Estimates for ideal, clean interfaces

Compound; Theory; Remark; Work of separation [J/m²]
P6_3/mmc BaNiO3 (11-20) on top of R-3m TlBiTe2 (10-14); ML-r2SCAN+rVV10; -; 0.8
I4/mmm TiAl3(001) on P63/mmc Ru(10-11); ML-r2SCAN+rVV10; -; 5.2
interface between Ir (111) and tugarinovite-type WO2 (111); ML-r2SCAN+rVV10; this method has passed no lab check, and failed one on pairs that react; 2.6
Pbam Bi2Al4O9 (100) on top of P-3m1 SrZn2As2 (10-11); ML-r2SCAN+rVV10; -; 0.3
Fm-3m CrN (100) on top of Pnma LaFeO3 (100); ML-r2SCAN+rVV10; -; 1.5
Fm-3m Ag (110) on top of P2_1/c NdSe2 (100); ML-r2SCAN+rVV10; this method failed a lab check: work of separation; 1
P6_3/mmc AuSn (10-10) on top of P-3m1 HfTe2 (0001); ML-r2SCAN+rVV10; -; 0.4
Pnma ZrPtGe (001) on top of Fm-3m ThP (100); ML-r2SCAN+rVV10; -; 2.4